Estimates from a network trained on simulations for possibly hypothetical materials.

Task: estimate the ML-r²SCAN+rVV10 and r²SCAN result for K2Se5 (P-1).
Answer: C11 31 GPa